Machine-learning estimates, not calculations

3C-SiC (F-43m), Be replacing a Si atom paired with an O atom at an interstitial site by estimated HSE06 → charge-neutral pair binding energy 2.08 eV
ZnS (F-43m), Sn_Zn + V_Zn complex in the -2 charge state, zinc-blende by ML-predicted HSE06 → hopping barrier for long-range diffusion 1.62 eV
α-quartz SiO2 (P3221), single Na atom replacing Si adjacent to As on the Si sublattice by ML-HSE06 (remark: shallow levels aren't counted) → ε(+2/+1) referenced to the valence band edge 0.52 eV
GaN, interstitial Be next to interstitial vanadium by ML-predicted HSE (remark: shallow levels aren't counted) → (2+/+) charge transition level below the CBM 0.45 eV
ZrSiO4 (I41/amd), interstitial Ga diffusion, zircon-type, charge +1 by ML-predicted r2SCAN → migration barrier 0.22 eV
Sc2O3 (Ia-3), vacancy-mediated Fe diffusion, bixbyite, on Sc's site, paired with a vacancy of Sc, charge -4 by estimated r2SCAN → hopping barrier for long-range diffusion 2.2 eV
InP (F-43m), vanadium migration by the interstitial mechanism, zinc-blende, charge +1 by estimated DFT (r2SCAN) → migration barrier 1.02 eV
fluorite CeO2, Sc_Ce-H_i complex by ML-HSE06 → complex binding energy, Sc_Ce(-1) + H_i(0) → Sc_Ce–H_i(-1) 0.48 eV